Wherever a method is named below, the value is a machine-learned estimate of what it would give, not a calculation or measurement. Some random noise has been added.

[ML-estimated r2SCAN] The interfacial work of separation for Pd-ended PdCoO2(0001) (delafossite structure) covered first with 5.8e14 S atoms per square centimetre and then with Mo(110) (remark: not checked against measurements) is about 1.9 J/m2.
For reference, the ML-estimated r2SCAN relaxed separation work for Cu(111) deposited over S at an areal density of 12.0 nm^-2 on B-ended NbB2(0001) (aluminium diboride structure) (remark: not checked against measurements) is 0.3 J/m².
The ML-estimated HSE06 prediction for the complex binding energy (sum of the two neutral formation energies minus that of the neutral pair) of a single Mn interstitial paired with the In-on-Ge substitution at nearest-neighbour distance in SiGe, ordered as zinc blende (the real alloy is random) is about 1.6 eV.
The ML-estimated HSE06 number for the defect-pair binding energy (all species neutral, positive for attraction) of interstitial Pd trapped at a single Al vacancy in θ-Al2O3 is about 10.4 eV.
